Estimates for ideal, clean interfaces

Compound; Method; Remark; Ideal work of separation [J/m2]
Pm-3m PrHg(110) on Cmce Ga(001); estimated r2SCAN+rVV10; -; 1.92
Ag(001) on MoB(112) (α-MoB structure); estimated r2SCAN+rVV10; this method has passed no lab check, and failed one on pairs that react; 2.32
C15 LuIr2(111) grown on tetragonal ZnCN2(100); estimated r2SCAN+rVV10; this method failed a lab check: work of separation; 2.03
P6/mmm YCu5(0001) on Fm-3m Pt(111); estimated r2SCAN+rVV10; -; 5.15